Estimates, from a fitted model

Columns: ML-estimated thermal conductivity [W/(m K)]; ML-estimated Debye θ [K]; ML-estimated formation enthalpy [eV atom⁻¹]
Tl0.4K0.6InTe2 (space group I4/mcm): 0.483, 141, -0.62
CuS6Ta2: 4.94, 252, -0.90
SnSe₅: 1.08, 168, -0.18
AsSi₂Sn₃: 12.5, 260, -0.01
CuBi₀.₉₅Sb₀.₀₅SeCl₂: 0.71, 191, -0.68
BeGa₁.₉Cr₀.₁O₄: 8.8, 664, -2.51
DyInPd: 12.9, 215, -0.87
Ca₁₅Si₈AgN₂₁: 4.45, 583, -1.36
Tl₃NbSe₄: 0.347, 118, -0.58
GaGeTe₃: 1.04, 181, -0.27
CaMoF6: 2.60, 267, -3.20
Cd₀.₆Be₀.₄Te: 2.21, 197, -0.47
Ti₂H₁₂PtN₄O₂₂: 1.38, 321, -1.03
Cd₀.₉₄Bi₀.₀₆O: 3.68, 322, -1.30
Ag₀.₉₄Mo₃Se₂.₇₆S₀.₂₄: 0.95, 190, -0.43
Bi₁₀S₃: 0.71, 137, -0.15
CuNbSeO: 2.46, 278, -1.32
BeGe₃P₄: 13.1, 400, -0.19
Li₉Ge₃N₇: 7.1, 660, -0.63
In₂SiO₅ (space group C2/c): 6.5, 460, -2.38
tetraarsenic triselenide: 1.27, 180, -0.09
GeNi₂: 22.0, 339, -0.31
Li2Yb0.02YLu0.98F8: 4.31, 390, -4.05
Ti₂TlClO₈: 1.37, 288, -1.73
MoSBr₃: 1.10, 142, -0.67
TiNa₂O₃: 2.85, 469, -2.68
LiBr0.95Cl0.05: 1.39, 261, -1.83
Bi₅Sb₃O₁₂: 1.25, 238, -1.33
CaPr2NiO5: 2.59, 388, -3.01
Gd₃Sc₅O₁₂: 3.64, 538, -3.90
Ba₆Mn₂Ni₃Te₃O₂₂: 1.79, 367, -2.18